These calculated values have been blurred a little, so none is exact.

Within the approximate HSE06+SOC approximation, the hole barrier from the first layer into the second for the SiGe (Ge fraction 0.25)/SiGe (Ge fraction 0.125) interface, pseudomorphic on Si(001) takes the value about 0.16 eV.
Turning to the Al0.75Ga0.25As0.8125Sb0.1875/InAlAs (In fraction 0.1875) interface, pseudomorphic on InP(001), the approximate HSE06+SOC hole barrier from the first layer into the second amounts to about 0.23 eV.
The predicted hole barrier from the first layer into the second for the InAlP (In fraction 0.4375)/AlAsSb (Sb fraction 0.1875) interface, pseudomorphic on GaAs(110), using approximate HSE06+SOC, is about -0.53 eV.
When the AlGaN (Al fraction 0.75)/AlGaN (Al fraction 0.9375) interface, pseudomorphic on AlN(0001) (remark: this method failed a lab check: barrier for holes) is treated with approximate HSE06+SOC, the hole barrier from the first layer into the second is about 0.10 eV.
Estimated hole barrier from the first layer into the second for the In0.5Al0.5As0.75Sb0.25/In0.625Al0.375As0.75Sb0.25 interface, pseudomorphic on InAs0.4375P0.5625(001) (approximate HSE06+SOC): about -0.07 eV.
Checked the approximate dielectric-dependent hybrid+SOC hole barrier from the first layer into the second for the β-(Al0.375Ga0.625)2O3/β-Ga2O3 interface, pseudomorphic on β-Ga2O3(−201) (remark: this method failed a lab check: barrier for holes) and got -0.09 eV.
Result for the ZnSTe (Te fraction 0.5)/CdMgS (Cd fraction 0.6875) interface, pseudomorphic on ZnSe0.5Te0.5(001), approximate HSE06+SOC level, hole barrier from the first layer into the second: 1.3 eV.
For reference, the approximate HSE06+SOC hole barrier from the first layer into the second for the AlGaAs (Al fraction 0.6875)/InGaP (In fraction 0.5625) interface, pseudomorphic on GaAs(001) is 0.0 eV.
The short answer is that the approximate HSE06+SOC hole barrier from the first layer into the second for the InAlP (In fraction 0.375)/InAlP (In fraction 0.625) interface, pseudomorphic on GaAs(001) is about -0.2 eV.
Next is the MgSe/ZnSTe (Te fraction 0.5625) interface, pseudomorphic on InP(001), where approximate HSE06+SOC puts the hole barrier from the first layer into the second at -1.4 eV.
The hole barrier from the first layer into the second for Si0.375Ge0.625/Ge on Ge(110), according to approximate HSE06+SOC, is -0.42 eV.
In this work, the hole barrier from the first layer into the second for PbZr0.25Sn0.75O3/CaSnO3 on NdScO3(001) at the approximate dielectric-dependent hybrid+SOC level is about 1.5 eV.
The value we adopt for the approximate dielectric-dependent hybrid+SOC hole barrier from the first layer into the second of KTa0.25Nb0.75O3/YLuO3 on PrScO3(001) is about -0.29 eV.
